Machine-learning estimates for real and hypothetical materials

[ML-DFT-r2SCAN] SnHgSrBa (#129), (101) face: surface energy γ = 0.53 J/m^2
[an ML model of the study of adsorption in HSE06+D4 (starting from r2SCAN's structures)] Li4Bi2O5 (Pnna), (010) surface: adsorption energy ΔE_H calculated with HSE06+D4 = 0.42 eV
[ML-r2SCAN+rVV10 with HSE06 band edges] tungsten (110)/calcium molybdate (001): n-type Schottky barrier height = 0.67 eV
[ML-DFT-r2SCAN] amorphous Si94Ta6 oxynitride with 37% N (remark: a learned potential made the glass): ΔE_f = -2.10 eV atom⁻¹
[ML-DFT-r2SCAN] CaZr4(PO4)6 (C2), neutral O vacancy, O-rich: formation energy = 4.65 eV
[ML-DFT-r2SCAN] N-Zr-H-Cr glass (28 at.% Zr, 23 at.% H and 17 at.% Cr, balance N, mass density 2.098 g cm⁻³) (remark: a learned potential made the glass): static dielectric constant ε_0 = 17.4
[ML-r2SCAN+D3] Se-S-As-Si glass (19 at.% S, 17 at.% As and 12 at.% Si, balance Se) (remark: a learned potential made the glass): predicted electronic gap not counting tail states = 2.03 eV
[ML-G0W0 with spin-orbit coupling] Sr2In2Mg3 (R-3m): predicted bandgap energy = 0.32 eV
[ML-r2SCAN+rVV10] thallium (10-10)/single-layer bismuth telluride contact: unrelaxed work of separation W_sep = 0.45 J/m^2
[ML-r2SCAN+rVV10 with HSE06 band edges] tantalum (110)/β-gallia-structured gallium oxide (100): n-type Schottky barrier height = 0.18 eV
[ML-DFT-r2SCAN] Al3BeNi (#63), (100) face: surface energy γ = 1.50 J/m^2
[ML-r2SCAN+rVV10] Sr8P5Te (#82): predicted bandgap energy = 0.00 eV